# Properties predicted by machine learning (not simulated directly)

ML-r2SCAN+rVV10 gives K4Rb2Pt3Cl9F3 (P2_1/c, monoclinic) a predicted minimum direct band gap with spin-orbit coupling of 1.92 eV. ML-HSE06 gives NaZn3GaSe5 (P212121) a predicted minimum direct band gap with spin-orbit coupling of 2.29 eV.